Task: estimate the ML-r2SCAN+rVV10 with HSE06 band edges result for the TiAl3(001) [I4/mmm]/Ca3SiO(100) [Pnma] contact (remark: this method failed a lab check).
Answer: electron barrier 0.7 eV